CaP2S4 (P-4m2)
functional: ML-hybrid DFT (HSE06)
predicted electronic band gap: 2.32 eV

rhombohedral In$_{2}$TeSe$_{5}$ (R3m, no. 160)
functional: ML-hybrid DFT (HSE06)
predicted electronic band gap: 0.56 eV